Wherever a method is named below, the value is a machine-learned estimate of what it would give, not a calculation or measurement. Some random noise has been added.

The table lists the ML-estimated r2SCAN segregation energy (dopant energy at the best interface site minus that inside the semiconductor) for the F_i defect located at the Ge(110)/VSi2 boundary (remark: an idealized interface) as about -0.8 eV.
When one Zn atom in an interstitial position added to a single Ga4V defect in Si is treated with ML-estimated HSE06, the interstitial trapping energy (energy before capture minus energy after, neutral charge states throughout) is about 3.0 eV.
For the interface between Cu(001) and rutile-type MgF2(110) containing 7.6 O atoms per square nanometre (remark: this method failed a lab check: a work of adhesion's change between two substrates), ML-estimated r2SCAN+rVV10 gives the relaxed work of separation as 0.8 J/m2.
At the ML-estimated HSE06 level, the association energy (energy released on pairing, with all species neutral) for one Co atom in an interstitial position as a nearest neighbour of one Mn atom in place of a host Ge atom in SiGe, ordered as zinc blende (the real alloy is random) is 1.9 eV.
If you need the neutral binding energy (referenced to the two isolated neutral defects, positive if pairing is favoured) for zinc-blende ZnS with Ni on the Zn sublattice sitting right next to the Bi_Zn substitutional defect, ML-estimated HSE06 gives 1.73 eV.
The entry for an interface holding 7.9 F atoms per square nanometre between Nb(110) and S-ended 211 MAX-type Ti2SC(0001) (remark: not checked against measurements) records the ML-estimated r2SCAN separation energy per unit area (after relaxation, impurity kept on the side that minimizes the energy) as about 0.1 J/m².
Checked the ML-estimated HSE06 pair binding energy (neutral charge states, negative if unbound) for H on a host lattice site and the N_i defect in adjacent positions in the germanium lattice and got 2.5 eV.
ML-estimated HSE06 | the As vacancy and one S atom in place of a host As atom on neighbouring sites in zinc-blende BAs | neutral-pair binding energy (positive when the pair is more stable than its separate neutral parts) | 0.7 eV
The ML-estimated r2SCAN relaxed separation work for B-ended aluminium diboride-type TiB2(0001) coated with Na(110), with N at a dose of 4.2e14 cm^-2 at the boundary (remark: not checked against measurements) is 2.0 J/m².
The ML-estimated HSE06 association energy (energy released on pairing, with all species neutral) for interstitial Ni in the first coordination shell of a single Se atom replacing Ge in Ge is 1.1 eV.
For an extra Ti atom between lattice sites at the plane of contact between La5Si3 (relaxed from COD 1531377) and Si(001) (remark: an idealized interface), ML-estimated r2SCAN gives the interface segregation energy (lowest-energy interface site minus semiconductor bulk site) as -1.5 eV.
